Estimated by a model fitted to DFT

## hexagonal Ti2GaN(0001) on a cubic PrH2(111) substrate
ML-r2SCAN+rVV10 results
work of separation: 2.4 J/m²

## orthorhombic TiSi(210) on a tetragonal In(001) substrate
ML-r2SCAN+rVV10 results
work of separation: 1.5 J/m²

## monoclinic Pt3Si(11-1) on a cubic Pb(111) substrate
ML-r2SCAN+rVV10 results
work of separation: 2.2 J/m²

## cubic VTc(110) on a cubic Fe3O4(110) substrate
ML-r2SCAN+rVV10 results
work of separation: 3.7 J/m²

## MnP-type PdSi(011) covered by RuAl(110)
ML-r2SCAN+rVV10 results
remark: this method has passed no lab check, and failed one on pairs that react
work of separation: 3.1 J/m²

## hexagonal PtSn(10-10) on a rhombohedral MoS2(0001) substrate
ML-r2SCAN+rVV10 results
remark: this method failed a lab check: work of separation
work of separation: 0.5 J/m²

## cubic Cu(100) on a W(100) [Pm-3n] substrate
ML-r2SCAN+rVV10 results
work of separation: 4.7 J/m²

## P4/mbm YB4(110) on Cmcm LaRh(010)
ML-r2SCAN+rVV10 results
work of separation: 3.2 J/m²

## I4/mmm La2BiO2(101) on Cmcm ScSi(010)
ML-r2SCAN+rVV10 results
work of separation: 1.6 J/m²

## I41/amd YSi2(103) on Pm-3m SrHg(110)
ML-r2SCAN+rVV10 results
work of separation: 1.4 J/m²

## cubic YZn(110) on a cubic Ac(111) substrate
ML-r2SCAN+rVV10 results
work of separation: 1.7 J/m²

## Fm-3m ScSe(100) on R-3m B6O(0001)
ML-r2SCAN+rVV10 results
remark: this method failed a lab check: work of separation
work of separation: 2.2 J/m²

## tetragonal TaNi2(110) on a tetragonal FePd(101) substrate
ML-r2SCAN+rVV10 results
work of separation: 4.1 J/m²

## Pnma ZrPtGe(001) on P42/mnm GeO2(110)
ML-r2SCAN+rVV10 results
remark: this method failed a lab check: work of separation
work of separation: 1.3 J/m²

## rhombohedral PdCoO2(01-12) on a cubic PbSe(110) substrate
ML-r2SCAN+rVV10 results
remark: this method failed a lab check: work of separation
work of separation: 1.1 J/m²

## cubic HfMo2(111) on a tetragonal MnPt(110) substrate
ML-r2SCAN+rVV10 results
work of separation: 4.3 J/m²

## cubic LiGa(111) on a hexagonal Ti(10-10) substrate
ML-r2SCAN+rVV10 results
work of separation: 2.3 J/m²

## tetragonal TaTe4(100) on a cubic V3Ge(100) substrate
ML-r2SCAN+rVV10 results
work of separation: 2.6 J/m²

## Pnma LaGaO3(001) on Pm-3m CsBr(110)
ML-r2SCAN+rVV10 results
work of separation: 0.5 J/m²

## cubic LaSe(100) on a cubic SrCl2(111) substrate
ML-r2SCAN+rVV10 results
remark: this method failed a lab check: work of separation
work of separation: 0.5 J/m²

## orthorhombic RuB2(110) on a tetragonal LaOCl(001) substrate
ML-r2SCAN+rVV10 results
remark: this method failed a lab check: work of separation
work of separation: 0.5 J/m²

## P4/mmm Ba2Nb5O9(001) on Fm-3m LaS(100)
ML-r2SCAN+rVV10 results
work of separation: 2.1 J/m²

## tetragonal Mo2N(001) on a cubic Rh2P(110) substrate
ML-r2SCAN+rVV10 results
work of separation: 3 J/m²

## cubic Pb(100) on a cubic HfB12(100) substrate
ML-r2SCAN+rVV10 results
work of separation: 1.8 J/m²

## F-43m CdSe(110) on Fm-3m Cs2PtCl6(110)
ML-r2SCAN+rVV10 results
work of separation: 0.2 J/m²

## monoclinic NbSb2(20-1) on a cubic HoMg(100) substrate
ML-r2SCAN+rVV10 results
work of separation: 2.6 J/m²

## trigonal ZrS2(0001) on an orthorhombic SrZnO2(101) substrate
ML-r2SCAN+rVV10 results
work of separation: 0.5 J/m²

## tetragonal Ti5Se4(110) on a cubic Co2MnAl(110) substrate
ML-r2SCAN+rVV10 results
work of separation: 1.8 J/m²

## monoclinic tungsten trioxide-type WO3(−101) covered by TiN(001)
ML-r2SCAN+rVV10 results
remark: this method failed a lab check: a work of adhesion's change between two substrates
work of separation: 1.4 J/m²

## cubic NiAl(111) on a cubic RuGe(100) substrate
ML-r2SCAN+rVV10 results
remark: this method failed a lab check: work of separation
work of separation: 3.7 J/m²

## orthorhombic CrB4(101) on an orthorhombic MoO3(100) substrate
ML-r2SCAN+rVV10 results
remark: this method failed a lab check: work of separation
work of separation: 1.8 J/m²

## cubic SrPd2(111) on an orthorhombic YScO3(110) substrate
ML-r2SCAN+rVV10 results
remark: this method failed a lab check: work of separation
work of separation: 1.7 J/m²